Output of a DFT surrogate (not first-principles results)

amorphous B20Y54H26 (2.895 g/cm3) by ML-r2SCAN+rVV10 (remark: a learned potential made the glass) → formation energy E_f -0.14 eV per atom
amorphous B51Si49 at 2.775 g/cm³ by ML-r2SCAN+rVV10 (remark: a learned potential made the glass) → formation energy E_f 0.30 eV per atom
amorphous 47.5HfO2–31.6SiO2–13La2O3–7.9TiO2 (mol%) by ML-r2SCAN+rVV10 (remark: a learned potential made the glass) → formation energy E_f -3.51 eV per atom
amorphous Ca32Se46Te22 by ML-r2SCAN+rVV10 (remark: a learned potential made the glass) → formation energy E_f -0.94 eV per atom
amorphous Si0.39B0.35La0.17Al0.09O1.275N0.28 by ML-r2SCAN+rVV10 (remark: a learned potential made the glass) → formation energy E_f -2.64 eV per atom
amorphous Al0.7Si0.25B0.05O0.65N0.65 by ML-r2SCAN+rVV10 (remark: a learned potential made the glass) → formation energy E_f -2.13 eV per atom
amorphous Bi79Nb9Ti6Ta6 oxide by ML-r2SCAN+rVV10 (remark: a learned potential made the glass) → formation energy E_f -1.76 eV per atom
amorphous Ge54S28Te18 by ML-r2SCAN+rVV10 (remark: a learned potential made the glass) → formation energy E_f -0.04 eV per atom
amorphous Fe74P10Si5Zr11 by ML-r2SCAN (remark: a learned potential made the glass) → formation energy E_f -0.13 eV per atom
amorphous Si43Al32La16Ni9 oxynitride with 45% N by ML-r2SCAN+rVV10 (remark: a learned potential made the glass) → formation energy E_f -2.25 eV per atom
amorphous 92.5HfO2–7.5Y2O3 (mol%) by ML-r2SCAN+rVV10 (remark: a learned potential made the glass) → formation energy E_f -3.76 eV per atom
amorphous Hf0.7Li0.24Zr0.06O0.998N0.428 by ML-r2SCAN+rVV10 (remark: a learned potential made the glass) → formation energy E_f -2.92 eV per atom
amorphous Ti75Ge19N6 oxide by ML-r2SCAN+rVV10 (remark: a learned potential made the glass) → formation energy E_f -2.92 eV per atom
amorphous As15Ge37Se23Te25 by ML-r2SCAN+rVV10 (remark: a learned potential made the glass) → formation energy E_f -0.01 eV per atom
amorphous Hf79Mn21 (2.608 g/cm3) by ML-r2SCAN+rVV10 (remark: a learned potential made the glass) → formation energy E_f 0.21 eV per atom
amorphous In42Se40Te18 by ML-r2SCAN+rVV10 (remark: a learned potential made the glass) → formation energy E_f -0.47 eV per atom